Estimates, from a fitted model

For each compound: ML-estimated electrical resistivity [μΩ·cm]; ML-estimated energy of formation [eV per atom]; ML-estimated thermal conductivity λ [W/(m K)]
AuScP: 80 -0.96 3.50
PrBa0.08Ni0.92O3: 430 -2.51 3.01
IrTl: 74 0.24 13.8
BaTl1.8O1.2: 110 -1.41 4.98
PtBiEr (F-43m): 130 -1.06 2.61
Sc3Ge2S2: 70 -1.48 12.8
Sc5Lu (P6/mmm): 77 -0.14 13.0
Co4Sb3: 110 -0.13 6.5